elemental silicon in Cmcm, #63, P on a lattice site | ML-DFT-HSE06 (remark: further charges may be stable) | donor level (+/0) above Ev 1.00 eV
Cd3ZnO4 in Pmn21, S on O's site | ML-DFT-HSE06 (remark: further charges may be stable) | donor level (+/0) above Ev 0.23 eV
Al1 Cd1 Sb1 Te1 in R3m, #160, Te on the Sb site | ML-r2SCAN+rVV10 with HSE06 band edges (remark: further charges may be stable) | donor level (+/0) above Ev 1.75 eV
InB3P4 in R-3, P vacancy | ML-DFT-HSE06 (remark: further charges may be stable) | donor level (+/0) above Ev 0.51 eV
Ru1 Sb1 Ta1 in F-43m, #216, Cr replacing Sb | ML-r2SCAN with HSE06 band edges (remark: further charges may be stable) | donor level (+/0) above Ev 0.38 eV
Mg2 N3 V1 in Cmc21, #36, Cl replacing Mg | ML-r2SCAN with HSE06 band edges (remark: further charges may be stable) | donor level (+/0) above Ev 1.53 eV
ordered Mg0.125Zn0.875Te in F-43m, #216, Mg self-interstitial | ML-r2SCAN with HSE06 band edges (remark: further charges may be stable) | donor level (+/0) above Ev 2.03 eV
Mn3 S1 Te2 in Cc, #9, Te self-interstitial | ML-r2SCAN+rVV10 with HSE06 band edges (remark: further charges may be stable) | donor level (+/0) above Ev 0.50 eV
manganese monotelluride in P63/mmc, #194, F replacing Te | ML-DFT-HSE06 (remark: further charges may be stable) | donor level (+/0) above Ev 0.96 eV
ordered Rb2Sn0.5Si0.5S3 in Cm, #8, Mg replacing Sn | ML-r2SCAN+rVV10 with HSE06 band edges (remark: further charges may be stable) | donor level (+/0) above Ev 0.92 eV
Ac1 Fr1 O2 in P63/mmc, #194, Cl replacing O | ML-DFT-HSE06 (remark: further charges may be stable) | donor level (+/0) above Ev 3.91 eV
ordered Li1.25Na0.75MoO4 in P1, #1, Na self-interstitial | ML-DFT-HSE06 (remark: further charges may be stable) | donor level (+/0) above Ev 4.63 eV
ordered InAs0.5P0.5 in R3m, #160, Sn replacing In | ML-DFT-HSE06 (remark: further charges may be stable) | donor level (+/0) above Ev 0.84 eV
germanium disulphide in I41/acd, #142, Sb replacing Ge | ML-DFT-HSE06 (remark: further charges may be stable) | donor level (+/0) above Ev 1.81 eV
In5 P6 Tl1 in P31m, #157, In vacancy | ML-DD-RSH-CAM (remark: further charges may be stable) | donor level (+/0) above Ev 1.06 eV
In1 Lu3 O6 in R-3, #148, O vacancy | ML-DD-RSH-CAM (remark: further charges may be stable) | donor level (+/0) above Ev 4.02 eV